Estimates, from a fitted model

# ML-estimated thermal conductivity [W/(m K)]; ML-estimated highest phonon frequency [cm⁻¹]; ML-estimated volume per atom [Å³]; ML-estimated coefficient of thermal expansion [10⁻⁶ K⁻¹]
Cu$_{2}$CsP$_{2}$, 10.3 376 22 25.1
Bi$_{2}$CoFe$_{6}$, 11.2 269 14.6 13.1
Ca$_{0.97}$Ge$_{0.0004}$Fe$_{0.0196}$Mg$_{0.005}$CS$_{3}$, 1.60 1098 21 17.9
As$_{2}$MgSn, 5.6 300 27 4.8
Cs2RbTiCl6, 0.54 320 32 30.9
ScKSe$_{2}$, 2.75 266 26 17.1
YGeCo$_{4}$, 13.2 300 14.0 12.3
RbTe$_{0.6}$S$_{0.4}$, 0.67 282 40 30.6
CeFe4S12, 5.8 478 17.1 10.5
PHO$_{2}$ (P2$_{1}$/c, monoclinic), 3.99 2451 12.7 29.5
EuNaO6Ti2, 2.96 784 11.5 9.6
Hf2Co12Si7, 5.3 451 11.9 10.1
Mo$_{3}$Hg$_{2}$BaAs$_{8}$, 2.26 321 21 10.9
Nb3Pd0.5Pt0.5, 8.5 271 17.1 7.4
In$_{2}$K$_{3}$Sb$_{3}$, 1.37 181 36 26.6
Mn$_{2}$Ag$_{2}$O$_{3}$, 2.50 560 13.6 8.9
Co0.25Ta0.8Ti0.2S2, 2.26 426 17.5 11.3
ErBrO (R-3m, rhombohedral), 4.19 512 20 15.8
Fe$_{2}$LuBr$_{3}$Cl$_{6}$, 1.34 368 28 21.8
ZnLa$_{2}$CdS$_{5}$, 1.09 366 23 13.6
Mo$_{2}$YLiS$_{2}$O$_{14}$, 1.99 1282 13.5 12.9
K2Sn2O5 (C2/m), 4.41 719 15.8 13.1
Bi$_{4}$Sc$_{3}$YSe$_{2}$O$_{10}$, 1.42 619 16.0 11.3
SnCu$_{8}$S$_{6}$, 0.96 358 16.8 14.8